Surrogate-model predictions for known or invented materials.

Calculations on the (110) surface of LaPt2Au4 (space group I4/mmm) with ML-r²SCAN yield a surface energy of 1.00 J/m^2.